Estimates for ideal, clean interfaces

| Formula | Functional | Remark | Work of separation (WoS) [J m⁻²] |
|---|---|---|---|
| NaCl (100) (Fm-3m) with a HfH2 (101) (I4/mmm) overlayer | surrogate r2SCAN+rVV10 | this method failed a lab check: work of separation | 0.3 |